A fitted model's guesses for real and hypothetical materials (not simulated directly):

tetragonal ordered AlAs$_{0.5}$P$_{0.5}$ (I$\bar{4}$2d), at T = 300 K
functional: ML-r²SCAN
κ$_{lat}$ (grain size 100 nm): 14.6 W m⁻¹ K⁻¹

tetragonal Bi1 Ce1 Cl7 Na1 (P4$_{2}$/mmc)
functional: ML-r2SCAN+U
energy of the lowest non-ferromagnetic order relative to the ferromagnetic state: 1 meV per magnetic atom

monoclinic Mg6 Se5 Te1 (C2/m), (131) surface plane
functional: ML-r²SCAN
estimated E$_{g}$,surf: 1.95 eV

triclinic Cu1 Pd2 Sn8 (P$\bar{1}$)
functional: ML-r²SCAN
ħω of the lowest plasmon: 13.9 eV